* orthorhombic B$_{2}$CoCrHgO$_{7}$ (Pmma): ML-r2SCAN+U formation energy -1.93 eV/atom
* amorphous Si–Mg–O–N (22.2 at.% Si, 20.5 at.% Mg, 42.4 at.% O and 14.9 at.% N): ML-r²SCAN (remark: a learned potential made the glass) predicted gap with tail states 3.33 eV
* monoclinic ordered AgGa$_{0.5}$Al$_{0.5}$O$_{2}$(11$\bar{1}$) (P2/m): ML-r²SCAN ionization energy 5.33 eV
* Ag(001) on Na2O(110) (antifluorite structure): ML-r2SCAN+rVV10 with HSE06 band edges electron barrier 1.24 eV
* Ta4As3 (C2/m): ML-GGA-PBEsol bulk modulus 176 GPa
* monoclinic Ba$_{2}$IrMnO$_{6}$ (C2/m): ML-r²SCAN predicted band gap 0.09 eV
* pentatantalum trisilicide (101) [I4/mcm]/cuprous oxide (110) [Pn$\bar{3}$m], fit 2: ML-r2SCAN+rVV10 (remark: this method failed a lab check) work of separation 3.76 J/m²
* orthorhombic Al$_{2}$Au (Fddd), one aluminum and one gold atom with their lattice sites swapped, charge: 0: ML-r²SCAN energy to exchange two nearby atoms 1.70 eV
* hafnium oxide covered by Al$_{3}$Sn: ML-r²SCAN (remark: a learned potential made the glass; this method failed a lab check) effective work function 3.52 eV
* monoclinic NdO$_{8}$RbW$_{2}$ (C2/c), neutral V$_{Rb}$ defect, Rb-rich chemical potentials: ML-r²SCAN formation energy 5.71 eV
* PbSn9O20 (P2/c), (21-1) surface, from the bulk band edges: ML-r²SCAN ionization energy 7.93 eV
* rhombohedral S$_{3}$Y$_{4}$ (R$\bar{3}$m): ML-r2SCAN+rVV10 predicted band gap 0.00 eV
* GaSb$_{0.6875}$As$_{0.3125}$/In$_{0.4375}$Al$_{0.5625}$As$_{0.5}$P$_{0.5}$ heterostructure, (001) orientation, at the in-plane lattice constant of InP: ML-HSE06 + spin-orbit coupling (remark: this method failed a lab check) hole barrier from the first layer into the second 1.00 eV
* Cs4ZnTe5 (P32): ML-r2SCAN and r2SCAN+rVV10 electronic permittivity 4.92
* hexagonal Al$_{3}$PtSc$_{3}$Si$_{2}$ (P$\bar{6}$2m): ML-r²SCAN formation energy -0.92 eV/atom
* orthorhombic BiCaTe$_{2}$Y$_{2}$(010) (Immm): ML-r2SCAN+rVV10 work function 3.01 eV
* InP3 on AlN(10-10): ML-r2SCAN with HSE06 band edges (remark: this method failed a lab check) electron barrier 2.34 eV
* cubic Al$_{15}$Pd$_{16}$Zn (Fm$\bar{3}$m): ML-r²SCAN formation energy -0.87 eV/atom
* Na5Sc3V3MoO14 (Pnma): ML-r2SCAN+U electronic permittivity 5.06
* tetragonal As$_{2}$GaNi$_{2}$Rh$_{8}$SiY$_{4}$ (P4/mcc): ML-r²SCAN phonon-limited resistivity at 300 K 41.3 μΩ cm
* silver hexafluoroantimonate (110) [Ia$\bar{3}$] contacted by niobium digermanide (0001) [P6$_{2}$22]: ML-r2SCAN+rVV10 with HSE06 band edges (remark: this method failed a lab check) electron barrier 0.85 eV
* monoclinic LaNb$_{10}$ (C2/m): ML-r²SCAN predicted band gap 0.00 eV
* amorphous GeSbS (atomic ratio Ge:Sb:S = 40:24:36): ML-r²SCAN (remark: a learned potential made the glass) static dielectric constant 23.4
* monoclinic CuLa$_{5}$S$_{4}$(31$\bar{2}$) (C2/m): ML-r²SCAN surface energy 0.66 J/m2